Students should remember that SiBePAs has an ML-estimated band gap of 1.76 eV.

This thesis concerns Pa-3 PbI4, which has an ML-estimated band gap of 2.04 eV.